Surrogate-model predictions

surrogate HSE06 gives the Ge_Al substitutional defect next to a single Se atom replacing N in w-AlN a binding energy for Ge_Al(+1) + Se_N(+1) → Ge_Al–Se_N(+2) of -0.58 eV.
ML-predicted HSE06 predicts that the In_Hf substitutional defect adjacent to the Hf vacancy in monoclinic HfO2 (P21/c) has a binding energy of the -3 complex of 0.08 eV.
surrogate HSE06 predicts that a complex of substitutional Mo on the Ga sublattice and the Ga vacancy in zinc-blende GaAs (F-43m) has a defect-pair binding energy for Mo_Ga(+1) + v_Ga(-3) → Mo_Ga–v_Ga(-2) of 1.05 eV.
surrogate HSE06 gives Cl on O's site next to Y on Ga's site in β-Ga2O3 a binding energy of the pair in charge state +1 of -0.15 eV.
ML-estimated HSE06 gives a vacant O site beside As at an O site in α-Al2O3 an energy lowering upon pairing, As_O(0) + v_O(+2) → As_O–v_O(+2) of 1.53 eV.
ML-HSE06 gives interstitial Cr next to interstitial Cu in diamond cubic Si (Fd-3m) a reaction energy gain for Cr_i(0) + Cu_i(0) → Cr_i–Cu_i(0) of 0.66 eV.
ML-HSE06 gives Li on Si's site next to Sc on Si's site in α-quartz SiO2 a fixed-charge binding energy (q = -1) of 1.93 eV.
estimated HSE06 predicts that F replacing a N atom paired with a W_Ga substitution in α-GaN has a pair binding energy (F_N(+2) + W_Ga(+1) → F_N–W_Ga(+3)) of -0.77 eV.